Estimated by a model fitted to DFT

According to ML-HSE06, the complex formed by arsenic substituting for silicon and titanium substituting for carbon in 4H-CSi in P63mc has a complex binding energy ((As_{Si}-Ti_{C})^••• from As_{Si}^• + Ti_{C}^••, energy cost of separating the pair) of -0.16 eV.
According to surrogate HSE06, Fe on Zr's site next to Sb on Zr's site in monoclinic ZrO2 in P21/c has a complex binding energy ((Fe_{Zr}-Sb_{Zr})^•• from Fe_{Zr}^• + Sb_{Zr}^•, energy cost of separating the pair) of -0.07 eV.
According to ML-predicted HSE06, interstitial Be next to interstitial Cu in 2H-MoS2 in P63/mmc has a complex binding energy (neutral defects, energy cost of separating the pair) of 0.86 eV.
At the estimated HSE06 level, the complex formed by nitrogen substituting for oxygen and an oxygen vacancy in baddeleyite-type HfO2 shows a complex binding energy ((N_{O}-V_{O})^× from N_{O}′ + V_{O}^•, energy cost of separating the pair) of 0.44 eV.
According to ML-HSE06, Zr on Ti's site next to interstitial Ti in rutile TiO2 in P42/mnm has a complex binding energy (neutral defects, energy cost of separating the pair) of 0.08 eV.
At the ML-HSE06 level, the complex formed by a substitutional silver dopant and a substitutional gallium dopant in Si-I shows a complex binding energy ((Ag_{Si}-Ga_{Si})^• from Ag_{Si}^• + Ga_{Si}′ + h⁺, energy cost of separating the pair) of 1.28 eV.
At the estimated HSE06 level, S on Se's site next to interstitial Na in 2H-WSe2 in P63/mmc shows a complex binding energy (E_F at midgap, energy cost of separating the pair) of -0.03 eV.
According to ML-predicted HSE06, the complex formed by boron substituting for zinc and nitrogen at an interstitial site in zincblende SeZn has a complex binding energy (E_F at the CBM, energy cost of separating the pair) of 1.35 eV.
At the surrogate HSE06 level, the complex formed by carbon substituting for gallium and yttrium substituting for gallium in hexagonal GaN shows a complex binding energy ((C_{Ga}-Y_{Ga})^• from C_{Ga}^• + Y_{Ga}^×, energy cost of separating the pair) of 0.6 eV.
At the estimated HSE06 level, La on Al's site next to Na on Al's site in α-Al2O3 in R-3c shows a complex binding energy ((La_{Al}-Na_{Al})^•• from La_{Al}^• + Na_{Al}^•, energy cost of separating the pair) of 0.76 eV.
At the ML-HSE06 level, the complex formed by iron substituting for hafnium and nitrogen substituting for oxygen in ordered Hf0.5Zr0.5O2 in Pc (ordered mixed crystal) shows a complex binding energy (neutral defects, energy cost of separating the pair) of 1.65 eV.
At the ML-estimated HSE06 level, the complex formed by lanthanum substituting for beryllium and silicon substituting for oxygen in wurtzite BeO in P63mc shows a complex binding energy ((La_{Be}-Si_{O})′′ from La_{Be}^× + Si_{O}′′, energy cost of separating the pair) of 2.03 eV.